Neither calculated nor measured, every value below is a machine-learned model's estimate of what the named method would find. Some random noise has been added.

Property: relaxed interfacial work of separation; system: CoSi(001) coated with Ga(010), with a sheet density of 1.4e15 sulfur atoms per cm² at the boundary (remark: this method has passed no lab check, and failed one on pairs that react); surrogate r²SCAN+rVV10 value: 1.82 J/m2.
Note that the surrogate DFT-r2SCAN segregation energy (energy change on moving the dopant from inside the semiconductor to its most stable interface site) for antimony on a host lattice site at an interface site in the ScSi/SiGe(110) stack (remark: an idealized interface) is -1.53 eV.
The surrogate r²SCAN+rVV10 number for the work of separation of the Ga(010)-on-TaB(111) interface carrying 8.0e14 oxygen atoms per square centimetre (remark: this method has passed no lab check, and failed one on pairs that react) is 1.5 J/m2.
Going by surrogate DFT-r2SCAN, the relaxed separation work (lower of the values for leaving the impurity on the film or on the substrate) for the Pb(001)/YF3(001) boundary decorated with 8.4 atoms of chromium per square nanometre (remark: not checked against measurements) should be about 0.5 J/m2.
For the Au(001)/Nb2C(01-12) interface with magnesium at 0.29 monolayer coverage (remark: not checked against measurements), we find the surrogate DFT-r2SCAN relaxed adhesion energy (work per area to split the interface, minimized over which surface keeps the impurity) to be 2.87 J/m2.
Surrogate DFT-r2SCAN | the Ni3Ge/Ge(100) heterointerface hosting the sulfur interstitial (remark: an idealized interface) | segregation energy per dopant atom | -2.48 eV
